A fitted model's guesses (not first-principles results).

According to ML-DFT (r2SCAN), Os in Pt at 450 K has a ΔG_seg at grain boundaries of 0.0 eV.
According to ML-DFT (r2SCAN), the Cu(Bi) alloy at 750 K has a ΔG_seg at grain boundaries of -1.0 eV.